# A fitted model's guesses (not simulated directly)

* Cu3Se4Cl [No. 160]: ML-HSEsol (remark: without LO-TO splitting) highest zone-center phonon frequency 290 cm⁻¹